Please note that all values here are machine-learned estimates of the indicated method's results, not actual calculations or measurements. Some random noise has been added.

With surrogate r2SCAN, the interfacial dopant segregation energy for an interstitial Pd atom at the interface of ScZn on Si(001) (remark: an idealized interface) is -2.4 eV.
Turning to ZrSiO4 (I41/amd) with the Hf-on-Si substitution sitting right next to Fe on the Zr sublattice, the surrogate HSE06 pair binding strength (energy by which the neutral pair lies below its separate neutral constituents) amounts to 1.2 eV.
For reference, the surrogate r2SCAN relaxed separation work for orthorhombic perovskite-type LaScO3(100) coated with W(110), with 1 ML of N at the boundary (remark: not checked against measurements) is 0.20 J/m2.
For the Ni interstitial at the boundary between Ge(110) and a film of Ni3Ge (remark: an idealized interface), the interfacial dopant segregation energy at the surrogate r2SCAN level of theory is about -1.53 eV.
Surrogate HSE06 | Se substituting for Ge and the O_i defect side by side in SiGe | defect binding energy (pair and separate parts all uncharged, positive means bound) | about 1.2 eV
